Surrogate-model predictions

With ML-r2SCAN+rVV10, we obtain for the hexagonal Pt2Ge(10-11)/tetragonal MnGa(001) interface an interfacial work of separation of 3.94 J/m^2.

With ML-r2SCAN+rVV10, we obtain for the monoclinic Pt3Si(10-1)/rhombohedral LaAlO3(10-14) interface (remark: this method failed a lab check: work of separation) an interfacial work of separation of 1.93 J/m^2.

With ML-r2SCAN+rVV10, we obtain for the cubic Ca(100)/cubic YP(100) interface an interfacial work of separation of 1.28 J/m^2.

With ML-r2SCAN+rVV10, we obtain for the monoclinic MgMoO4(010)/rhombohedral GaGeTe(0001) interface an interfacial work of separation of 0.21 J/m^2.

Calculations on the cubic NbC(100)/cubic BaO(100) interface with ML-r2SCAN+rVV10 (remark: this method failed a lab check: work of separation) yield an interfacial work of separation of 0.62 J/m^2.

Calculations on the orthorhombic Ag2BaSnS4(001)/trigonal CaMg2N2(10-11) interface with ML-r2SCAN+rVV10 yield an interfacial work of separation of 0.62 J/m^2.

With ML-r2SCAN+rVV10, we obtain for the hexagonal Ti2AlC(0001)/cubic BaS(100) interface (remark: this method failed a lab check: work of separation) an interfacial work of separation of 1.4 J/m^2.

With ML-r2SCAN+rVV10, we obtain for P63/mmc Re(10-11) on I4/mmm NbGa3(001) an interfacial work of separation of 4.8 J/m^2.

Calculations on P-6m2 ZrTe(10-10) on P4/nmm Ta2Se(001) with ML-r2SCAN+rVV10 yield an interfacial work of separation of 0.36 J/m^2.

With ML-r2SCAN+rVV10, we obtain for I-42m Cu2CdSnTe4(101) on R-3m Bi2Te2Se(0001) an interfacial work of separation of 0.25 J/m^2.

Calculations on Fm-3m TiC(100) on Pm-3m BaSnO3(100) with ML-r2SCAN+rVV10 (remark: this method failed a lab check: work of separation) yield an interfacial work of separation of 2.55 J/m^2.

With ML-r2SCAN+rVV10, we obtain for Im-3m Na(100) on P63/mmc BaAgSb(0001) (remark: this method failed a lab check: work of separation) an interfacial work of separation of 0.62 J/m^2.

With ML-r2SCAN+rVV10, we obtain for the tetragonal CuGaTe2(110)/orthorhombic In4Se3(010) interface an interfacial work of separation of 0.4 J/m^2.

Calculations on Fd-3m YNi2(100) on P63/mmc VP(10-10) with ML-r2SCAN+rVV10 yield an interfacial work of separation of 3.25 J/m^2.

Calculations on the cubic HoTe(100)/orthorhombic ScSi(010) interface with ML-r2SCAN+rVV10 yield an interfacial work of separation of 1.2 J/m^2.

With ML-r2SCAN+rVV10, we obtain for the cubic LuRh2(100)/cubic LiGa(111) interface an interfacial work of separation of 2.65 J/m^2.

With ML-r2SCAN+rVV10, we obtain for Pm-3m HfRu(100) on I4/mcm Fe2B(001) an interfacial work of separation of 4.74 J/m^2.

With ML-r2SCAN+rVV10, we obtain for the hexagonal Dy(10-10)/tetragonal ZrH2(101) interface an interfacial work of separation of 2.12 J/m^2.

Calculations on the monoclinic SrBiO3(011)/cubic Rb2PtCl6(111) interface with ML-r2SCAN+rVV10 yield an interfacial work of separation of 0.41 J/m^2.

Calculations on Pm-3m PbTiO3(110) on Cmc21 Bi2SiO5(100) with ML-r2SCAN+rVV10 yield an interfacial work of separation of 1.75 J/m^2.

Calculations on the orthorhombic SrTa2O6(001)/cubic PbSe(110) interface with ML-r2SCAN+rVV10 yield an interfacial work of separation of 0.57 J/m^2.

Calculations on the cubic NbIr3(111)/tetragonal Ti2N(210) interface with ML-r2SCAN+rVV10 yield an interfacial work of separation of 4.68 J/m^2.

Calculations on Mo(110) on rhombohedral perovskite-type LaAlO3(11−20) with ML-r2SCAN+rVV10 (remark: this method failed a lab check: a work of adhesion's change between two substrates) yield an interfacial work of separation of 1.87 J/m^2.

With ML-r2SCAN+rVV10, we obtain for Fm-3m Ca(111) on P63/mmc C(0001) an interfacial work of separation of 0.9 J/m^2.

With ML-r2SCAN+rVV10, we obtain for the cubic Al(111)/orthorhombic Sr2SnS4(100) interface (remark: this method failed a lab check: work of separation) an interfacial work of separation of 0.51 J/m^2.

With ML-r2SCAN+rVV10, we obtain for the cubic La(100)/hexagonal Pd2Si(11-21) interface an interfacial work of separation of 2.82 J/m^2.

Calculations on the orthorhombic PdSi(011)/cubic LaRu2(100) interface with ML-r2SCAN+rVV10 yield an interfacial work of separation of 3.33 J/m^2.

With ML-r2SCAN+rVV10, we obtain for the rhombohedral Bi2Te3(0001)/GaSe(0001) (P-6m2) interface an interfacial work of separation of 0.21 J/m^2.

Calculations on Pnma Sr2Sn(100) on P-31m CaSb2O6(10-12) with ML-r2SCAN+rVV10 yield an interfacial work of separation of 2.57 J/m^2.

Calculations on the cubic Ta(111)/cubic Mo3Ge(111) interface with ML-r2SCAN+rVV10 yield an interfacial work of separation of 5.19 J/m^2.

With ML-r2SCAN+rVV10, we obtain for the cubic YB6(110)/orthorhombic CuTe(001) interface an interfacial work of separation of 0.89 J/m^2.

With ML-r2SCAN+rVV10, we obtain for the orthorhombic ZrGe2(010)/tetragonal MnO2(100) interface (remark: this method failed a lab check: work of separation) an interfacial work of separation of 3.02 J/m^2.